| Compound | Space group | Case | Theory | Remark | Result |
|---|---|---|---|---|---|
| Fe₂Au₅As₃ | P1, triclinic | - | ML-r2SCAN+rVV10 | - | heat of formation 0.1 eV atom⁻¹ |
| In₂As₄S₉ | P3̄c1, trigonal | - | ML-HSE06+D3 | - | predicted bandgap energy 1.3 eV |
| amorphous Te₀.₇₉S₀.₁₂In₀.₀₉ | - | - | ML-r2SCAN with HSE06's shift | a learned potential made the glass; this method failed a lab check | predicted Tauc-plot optical bandgap 0.6 eV |
| Ca₂ZnTe₂F₂ | Cc, monoclinic | - | ML-r2SCAN | - | predicted bandgap energy 2.4 eV |
| MgTa₂O₆(100) on top of BaGeF₆(101̄0) | - | - | ML-r2SCAN+rVV10 | this method failed a lab check | interfacial work of separation 0.7 J m⁻² |
| La₀.₆Zr₀.₄O₁.₇/4H-SiC stack | - | - | ML-r2SCAN with hybrid band edges | a learned potential made the glass; this method failed a lab check | conduction band discontinuity (La₀.₆Zr₀.₄O₁.₇ relative to 4H-SiC) 0.3 eV |
| amorphous Fe₀.₆₁B₀.₂₃W₀.₁Co₀.₀₆ | - | - | ML-r2SCAN | a learned potential made the glass; the modulus is about 15% above a fully relaxed glass's | Young's modulus (Y) 191 GPa |
| amorphous Mo60Ni14P26 | - | - | ML-r2SCAN | a learned potential made the glass; the modulus is about 15% above a fully relaxed glass's | Young's modulus (Y) 189 GPa |
| YGaO3 | Pnma | Se on O's site | ML-HSE06 | further charges may be stable | (+/0) thermodynamic transition level above the valence band edge 1.6 eV |
| CrTa₆C₃S₆ | C2/m, monoclinic | (101̄) surface plane | ML-r2SCAN | - | H adsorption energy (r2SCAN) 0.0 eV |
| GaAs₀.₁₂₅P₀.₆₂₅Sb₀.₂₅/Al₀.₁₂₅Ga₀.₈₇₅As heterostructure, coherently strained to (001)-oriented AlP₀.₇₅Sb₀.₂₅ | - | - | ML-HSE06 + spin-orbit coupling | this method failed a lab check | valence band offset Ev(GaAs₀.₁₂₅P₀.₆₂₅Sb₀.₂₅) − Ev(Al₀.₁₂₅Ga₀.₈₇₅As) 0.2 eV |
| Mg₂CdSe₃ | Cc, monoclinic | (010) surface plane, from the bulk band edges | ML-r2SCAN+rVV10 | - | ionization potential 6.5 eV |
| AgInSe₂(101) deposited on CdTe(111)B | - | - | ML-r2SCAN+rVV10 with HSE06 band edges | - | valence band offset Ev(AgInSe₂) − Ev(CdTe) -0.2 eV |
| BiFeO₃(112̄0) deposited on Sr₃Sn₂O₇(100) | - | - | ML-r2SCAN+rVV10 with HSE06 band edges | - | valence band offset Ev(BiFeO₃) − Ev(Sr₃Sn₂O₇) 0.7 eV |
| C₆H₈WO₃P | P2₁, monoclinic | - | ML-r2SCAN+rVV10 | - | predicted bandgap energy 2.7 eV |
| amorphous Te₀.₈Si₀.₁₂As₀.₀₈ | - | - | ML-r2SCAN+D3 | a learned potential made the glass | ΔEf 0.1 eV atom⁻¹ |
| GeO₂ (germanium oxide) | I4̄m2, tetragonal | germanium-on-oxygen antisite | ML-r2SCAN with HSE06 band edges | further charges may be stable | (0/−) thermodynamic transition level above the valence band edge 4.6 eV |
| ScSbTe3 | Pnma | - | ML-r2SCAN+D4 | - | B0 24 GPa |
| CrVF₈ | P2₁, monoclinic | - | ML-GW (G0W0@r2SCAN) | - | predicted bandgap energy 3.5 eV |
| Ba₀.₅Sr₀.₅TiO₃/LaGaO₃ heterostructure, coherently strained to (001)-oriented CaTiO₃ | - | - | an ML model of a dielectric-dependent hybrid + spin-orbit coupling | this method failed a lab check | valence band offset Ev(Ba₀.₅Sr₀.₅TiO₃) − Ev(LaGaO₃) 0.4 eV |
| amorphous Ti₀.₄₇Hf₀.₄₄Si₀.₀₉Ox | - | - | ML-r2SCAN+rVV10 | a learned potential made the glass | energy of formation -3.5 eV atom⁻¹ |
| Cu(111)/Ta₃N₅(110) (pseudobrookite structure) interface | - | - | ML-r2SCAN+rVV10 | this method failed a lab check | interfacial work of separation 1.5 J m⁻² |
| CoAl(110)/BiOCl(001) (matlockite structure) interface | - | - | ML-r2SCAN+rVV10 with HSE06 band edges | - | Ec − EF at the interface 0.0 eV |
| Mg₀.₃₇₅Zn₀.₆₂₅O/Mg₀.₁₂₅Zn₀.₈₇₅O heterostructure, coherently strained to (0001)-oriented GaN | - | - | ML-HSE06 + spin-orbit coupling | this method failed a lab check | conduction band offset Ec(Mg₀.₁₂₅Zn₀.₈₇₅O) − Ec(Mg₀.₃₇₅Zn₀.₆₂₅O) -0.4 eV |